Machine-learning estimates for materials that may not exist.

We ran ML-r2SCAN+rVV10 on amorphous Ti66Bi34 oxide (remark: a learned potential made the glass) and found that its Young's modulus is 90 GPa. When Te17.8Nb12.4Pb1.6O68.2 glass is calculated with ML-r2SCAN+rVV10 (remark: a learned potential made the glass), the Young's modulus is 53 GPa. When Si-Ti-Ge-B-O glass (cation ratio Si:Ti:Ge:B = 53:21:15:11) is calculated with ML-r2SCAN+rVV10 (remark: a learned potential made the glass), the Young's modulus is 55 GPa. We ran ML-r2SCAN+rVV10 on SiCOH glass (atomic ratio Si:C:O:H = 55:21:16:8, ρ = 2.458 g/cm³) (remark: a learned potential made the glass) and found that its Young's modulus is 146 GPa. We ran ML-r2SCAN+rVV10 on amorphous B50Si40Al10 oxynitride with 53% N (remark: a learned potential made the glass) and found that its Young's modulus is 117 GPa. When amorphous As12Si3Te85 is calculated with ML-r2SCAN+rVV10 (remark: a learned potential made the glass), the Young's modulus is 18.6 GPa. We ran ML-r2SCAN+rVV10 on GeTeSe glass (atomic ratio Ge:Te:Se = 5:24:71) (remark: a learned potential made the glass) and found that its Young's modulus is 14.3 GPa. We ran ML-r2SCAN+rVV10 on amorphous Zr59Ti41 oxide (remark: a learned potential made the glass) and found that its Young's modulus is 134 GPa.